{"formula": "rhombohedral Zr₃Tc₅Os (11-20)", "sg": "R-3", "xc": "ML-r²SCAN", "work function [eV]": 4.0}
{"formula": "Ti2NbMo", "sg": "I4/mmm", "xc": "ML-r²SCAN", "formation energy [eV/atom]": 0.0}
{"formula": "orthorhombic HfGe₄O₁₀", "sg": "Pbcn", "xc": "ML-r2SCAN+U", "remark": "without LO-TO splitting", "highest zone-center phonon [cm-1]": 875}
{"formula": "tetragonal Zn₂HgO₃ (101)", "sg": "P4₂/mmc", "xc": "ML-r²SCAN", "surface energy [J/m2]": 0.7}
{"formula": "Na5AgP2", "sg": "I41cd", "xc": "ML-r²SCAN", "electronic permittivity": 6.6}
{"formula": "monoclinic ZnTi₅N₆", "sg": "C2/m", "case": "neutral N vacancy (VN), N-rich growth conditions", "xc": "ML-r²SCAN", "formation energy [eV]": 2.7}
{"formula": "orthorhombic Y₅RhPt₂", "sg": "Pbam", "xc": "ML-r²SCAN", "shear modulus [GPa]": 24}
{"formula": "cubic Mg₁₁Cu₂", "sg": "I-43m", "xc": "ML-r²SCAN", "bulk modulus [GPa]": 46}
{"formula": "Fm-3m Ar(100) on Pnma CuSbS2(001)", "xc": "ML-r2SCAN+rVV10", "remark": "this method failed a lab check", "work of separation [J/m²]": 0.1}
{"formula": "a-(Ti₀.₆₉Zr₀.₃₁)O₂", "xc": "ML-r2SCAN with HSE06's shift", "remark": "a learned potential made the glass; this method failed a lab check", "predicted Tauc gap [eV]": 4.1}
{"formula": "Ba0.5Pb0.5HfO3/KTa0.75Nb0.25O3 on SrZrO3(001)", "xc": "an ML model of a dielectric-dependent hybrid + SOC", "remark": "this method failed a lab check", "electron barrier from the first layer into the second [eV]": -1.4}
{"formula": "a-Si-La-Na-O (cation ratio Si:La:Na = 80:15:5)", "xc": "ML-r²SCAN", "remark": "a learned potential made the glass", "static dielectric constant": 6.5}
{"formula": "YCu4Al2", "sg": "I4/mmm", "xc": "ML-r²SCAN", "resistivity at 300 K [μΩ cm]": 14}
{"formula": "interface of In₀.₂₅Al₀.₆₈₇₅Ga₀.₀₆₂₅As with In₀.₇₅Ga₀.₂₅As₀.₈₇₅P₀.₁₂₅ (substrate: InP(001))", "xc": "ML-HSE06 + SOC", "remark": "this method failed a lab check", "electron barrier from the first layer into the second [eV]": -0.8}
{"formula": "tetragonal MnNi₂Pd₄", "sg": "P4/mmm", "xc": "ML-r2SCAN, quasi-harmonic to first order", "mean linear thermal expansion at 300 K by r2SCAN [10⁻⁶/K]": 13}
{"formula": "P63/mmc AuSn(0001) on R-3m RbNdO2(0001)", "xc": "ML-r2SCAN+rVV10 with HSE06 band edges", "remark": "this method failed a lab check; 4f levels left out", "electron barrier [eV]": 4.1}
{"formula": "monoclinic ZrV₂Ni₄As₄", "sg": "Pm", "xc": "ML-HSE", "predicted band gap [eV]": 0.0}
{"formula": "rhombohedral TlAlSb₂ (11-20)", "sg": "R3m", "xc": "ML-r²SCAN", "ionization potential [eV]": 4.7}
{"formula": "rhombohedral Al₄Ga₁₂Sn₉Te₃", "sg": "R3", "xc": "ML-r2SCAN+rVV10", "remark": "without LO-TO splitting", "highest zone-center phonon [cm-1]": 322}
{"formula": "tetragonal K₂ZnCl₂F₂", "sg": "I4/mmm", "case": "chlorine–potassium anti-site defect pair, charge: 0", "xc": "ML-r²SCAN", "energy to exchange two nearby atoms [eV]": 4.3}
{"formula": "monoclinic LiPtAsS₂", "sg": "P2₁", "case": "evaluated at temperature T = 300 K", "xc": "ML-r²SCAN", "isotopically pure lattice thermal conductivity [W/(m K)]": 6}
{"formula": "trigonal MgI₂(0001) covered by cubic CaF₂(111)", "xc": "ML-r2SCAN+rVV10 with HSE06 band edges", "valence offset (film less substrate) [eV]": -2.9}
{"formula": "monoclinic Mn₆Bi₄Sb₂O₁₇", "sg": "C2/c", "xc": "ML-HSE", "electronic permittivity": 4.6}
{"formula": "cubic Rb₂Se(111)/rhombohedral NiBr₂(0001)", "xc": "ML-r2SCAN+rVV10", "remark": "this method failed a lab check", "work of separation [J/m²]": 0.3}
{"formula": "NaTm2O2(AsO4)", "sg": "P-1", "xc": "ML-r²SCAN", "shear modulus [GPa]": 51}
{"formula": "tetragonal Ra₃CO₅ (100)", "sg": "I4/mcm", "case": "from the bulk band edges", "xc": "ML-r²SCAN", "ionization potential [eV]": 2.7}
{"formula": "HfSi/β-Ga₂O₃(-201) metal-semiconductor junction", "xc": "ML-r²SCAN", "interface energy [J/m²]": -2.3}
{"formula": "tetragonal Ti₄RuO₂", "sg": "I4/mmm", "xc": "ML-r²SCAN", "shear modulus [GPa]": 93}
{"formula": "monoclinic BaZnAs₂O₇", "sg": "P2₁/c", "xc": "ML-HSE", "electronic permittivity": 2.9}
{"formula": "monoclinic Sb₂Se₅", "sg": "C2/m", "xc": "ML-HSE", "predicted band gap [eV]": 1.1}
{"formula": "Sr2CrTaO6", "sg": "I4/m", "xc": "ML-r2SCAN+U", "electron effective mass [m_e]": 0.7}
{"formula": "amorphous tellurium aluminum barium oxide (Te₀.₇₅Al₀.₂₁Ba₀.₀₄O₁.₈₅₅)", "xc": "ML-r2SCAN+rVV10", "remark": "a learned potential made the glass", "Young's modulus [GPa]": 48}